Machine-learning estimates, not calculations

With surrogate r2SCAN+rVV10, we obtain for Pm-3m PrCd(110) on Pa-3 MgSe2(110) (remark: this method failed a lab check: work of separation) a work of separation W_sep of 2.3 J/m^2.